Machine-learning estimates, not calculations

Within estimated r2SCAN+rVV10, the CoPt(001)/LiPd(10-11) interface is found to have a work of separation of 3.38 J/m².
Nb(110)/Si-terminated RuSi(111) was studied in estimated r2SCAN+rVV10 (remark: this method has passed no lab check, and failed one on pairs that react), where its work of separation equals 4.05 J/m².
the HoRh(110)/Cu<sub>3</sub>NbSe<sub>4</sub>(110) interface was studied in estimated r2SCAN+rVV10 (remark: this method failed a lab check: work of separation), where its work of separation equals 1.74 J/m².
the TiAl(101)/Pd<sub>2</sub>Ge(11-21) interface was studied in estimated r2SCAN+rVV10, where its work of separation equals 3.4 J/m².
Within estimated r2SCAN+rVV10, the Zr<sub>3</sub>Si(110)/YTaO<sub>4</sub>(001) interface (remark: this method failed a lab check: work of separation) is found to have a work of separation of 2.42 J/m².
Fm-3m Rb2O(111) on Immm RbO(011) was studied in estimated r2SCAN+rVV10, where its work of separation equals 0.21 J/m².
Within estimated r2SCAN+rVV10, the TiTc(110)/Ca<sub>2</sub>Al<sub>2</sub>O<sub>5</sub>(010) interface (remark: this method failed a lab check: work of separation) is found to have a work of separation of 2.01 J/m².
Within estimated r2SCAN+rVV10, the WSi₂(101) (I4/mmm)/LiCoO₂(0001) (R-3m) interface (remark: this method failed a lab check: work of separation) is found to have a work of separation of 0.82 J/m².